Surrogate-model predictions

formula & theory & remark & ideal work of separation [J/m2] \\
\hline
film of K$_2$SiF$_6$(110) on AlGaAs$_2$(100) [zincblende (110)] & ML-predicted r2SCAN+rVV10 & - & 0.45 \\
Ag(001) on Sn-ended SrSnO3(010) (orthorhombic perovskite structure) & ML-predicted r2SCAN+rVV10 & this method failed a lab check: a work of adhesion's change between two substrates & 1.24 \\
film of Zr$_2$Ni(101) on SnF$_3$(110) & ML-predicted r2SCAN+rVV10 & this method failed a lab check: work of separation & 2.88 \\
film of TaO$_2$(110) on TaTe$_2$(20$\bar{1}$) & ML-predicted r2SCAN+rVV10 & - & 0.57 \\
TiN(001)/O-terminated PdCoO$_2$(0001) stack & ML-predicted r2SCAN+rVV10 & this method has passed no lab check, and failed one on pairs that react & 3.63 \\
Pm-3m ScAl3(100) on R-3m LiCoO2(10-14) & ML-predicted r2SCAN+rVV10 & this method failed a lab check: work of separation & 2.99 \\
La(111) on ZrO2(001) (tetragonal zirconia structure) & ML-predicted r2SCAN+rVV10 & this method failed a lab check: a work of adhesion's change between two substrates & 1.8 \\
film of Bi$_2$In$_4$S$_9$(001) on PbSe(110) & ML-predicted r2SCAN+rVV10 & - & 0.58 \\
film of LuPd(110) on BaSiO$_3$(001) & ML-predicted r2SCAN+rVV10 & this method failed a lab check: work of separation & 1.49 \\
film of ScPtSb(110) on NaAlF$_4$(010) & ML-predicted r2SCAN+rVV10 & - & 0.39 \\
film of PbF$_2$(111) on BaS$_3$(100) & ML-predicted r2SCAN+rVV10 & - & 0.67 \\
P63/mmc BN(0001) on F-43m ScPtSb(100) & ML-predicted r2SCAN+rVV10 & - & 0.35 \\